Estimates, from a fitted model

At ambient conditions the ML-estimated specific resistance of YCoIn4 is 32 μΩ cm.

Here we consider FeCrSb (P6_3/mmc), which has an ML-estimated resistivity of 300 μΩ cm.